Rough figures, taken from calculations and perturbed at random.

Approximate PBE0 double acceptor level (1-/2-) above Ev for the Ga_Sn–Ga_Sn pair in rutile SnO2: about 1.8 eV.
Entry for the Zn_Cu–Mg_Cu pair in cuprite (Cu2O) (remark: the host may rearrange around Mg_Cu–Zn_Cu(+1)): approximate hybrid DFT (HSE06) double donor level (2+/1+) above Ev = about 0.45 eV.
Based on approximate hybrid DFT (HSE06), the double donor level (2+/1+) above Ev for the H_i–La_Zr pair in monoclinic ZrO2 (P2_1/c) (remark: the host may rearrange around La_Zr–H_i(+2)) is estimated at 0.4 eV.
For the Ti_Hf–S_O pair in monoclinic HfO2, the approximate hybrid DFT (HSE06) acceptor level (0/1-) above Ev is about 3.87 eV.
With exchange and correlation described by approximate PBE0, the acceptor level (0/1-) above Ev for the Y_Zr–Ti_Hf pair in ordered Hf0.5Zr0.5O2 (Pc, alloy with ordered site occupancy) is about 1.36 eV.
[approximate hybrid DFT (HSE06)] The donor level (1+/0) above Ev for the V_Ga–O_N pair in wurtzite GaN (P6_3mc) is about 1.25 eV.
Modelling the V_Y–Ge_Y pair in cubic Y2O3 (Ia-3) (remark: the host may rearrange around Ge_Y–v_Y(+1)) with approximate DFT (r2SCAN), one finds that the transition level (1+/2-) above Ev is about 0.40 eV.
We report the approximate DFT (r2SCAN) transition level (0/2-) above Ev for the La_Zr–La_Hf pair in ordered Hf0.5Zr0.5O2 (Pc, alloy with ordered site occupancy) as 0.3 eV.
In the case of the W_Hf–Sc_Hf pair in ordered Hf0.5Zr0.5O2 (Pc, alloy with ordered site occupancy), the acceptor level (0/1-) above Ev from approximate hybrid DFT (HSE06) is about 3.5 eV.
We report the approximate DFT (r2SCAN) transition level (5+/3+) above Ev for the In_Ga–C_N pair in hexagonal GaN (remark: C_N–In_Ga(+5) may not be converged) as 0.05 eV.
